Q: What does ML-r2SCAN give for LiAlGe2P4 in Pc (at 300 kelvin)?
A: The phonon thermal conductivity of the isotopically pure crystal is 27 W/mK.

Task: estimate the ML-r2SCAN result for CsRbCr6S10 in C2/c (at 300 kelvin).
Answer: phonon thermal conductivity of the isotopically pure crystal 4 W/mK

Task: estimate the ML-r2SCAN result for Li8Y3Ho3Sc2Te16 in P-3m1.
Answer: r2SCAN-BTE orientationally averaged lattice thermal conductivity at 300 K in the isotopically pure limit 2.0 W/mK

Task: estimate the ML-r2SCAN result for AlAs7O19 in C2 (temperature: 300).
Answer: r2SCAN-BTE orientationally averaged lattice thermal conductivity at 300 K in the isotopically pure limit 4 W/mK

Task: estimate the ML-r2SCAN result for Sc2Hf2O7 in C2/m.
Answer: r2SCAN-BTE orientationally averaged lattice thermal conductivity at 300 K in the isotopically pure limit 6 W/mK

Q: What does ML-r2SCAN give for RaSc2O4 in Pnma?
A: The r2SCAN-BTE orientationally averaged lattice thermal conductivity at 300 K in the isotopically pure limit is 5 W/mK.

Task: estimate the ML-r2SCAN+rVV10 result for Ag4CuCl5 in R3m (at 300 kelvin).
Answer: phonon thermal conductivity of the isotopically pure crystal 0.4 W/mK

Q: What does ML-r2SCAN give for Ca3Cr4CdO16 in R3m (at 300 kelvin)?
A: The phonon thermal conductivity of the isotopically pure crystal is 1.4 W/mK.